ML estimates (not simulated directly).

Fm-3m NbN(100) on Pa-3 MgSe2(100) by ML-r2SCAN+rVV10 -> interface dipole -1.43 eV
cubic RbCl(100) on hexagonal CdS(10-10), lattice match 2 by ML-r2SCAN+rVV10 -> interface dipole -1.61 eV
cubic NaF(100) on rhombohedral Ga2O3(0001) by ML-r2SCAN+rVV10 -> interface dipole -1.84 eV
body-centered tetragonal In(001) on orthorhombic Ca3SiO(110) by ML-r2SCAN+rVV10 -> interface dipole 1.37 eV
R-3 MgTiO3(10-14) on F-43m TiPtGe(110) by ML-r2SCAN+rVV10 -> interface dipole -0.35 eV
cubic LaTe(100) on TiO2(100) [P4_2/mnm] by ML-r2SCAN+rVV10 -> interface dipole -2.56 eV
cubic Ca(100) on wolframite InNbO4(110) by ML-r2SCAN+rVV10 -> interface dipole -1.03 eV
hexagonal WSe2(0001) on cubic SrTe(100) by ML-r2SCAN+rVV10 -> interface dipole 0.13 eV
fcc Au(111) on α-BaCu2S2(001) by ML-r2SCAN+rVV10 -> interface dipole 0.32 eV
tetragonal BaO2(001) on hexagonal MoS2(0001) by ML-r2SCAN+rVV10 -> interface dipole -0.30 eV
trigonal CaCd2P2(0001) on hexagonal InGaO3(11-20) by ML-r2SCAN+rVV10 -> interface dipole -0.23 eV
Pnma BaI2(100) on F-43m AlSb(110) by ML-r2SCAN+rVV10 -> interface dipole -0.24 eV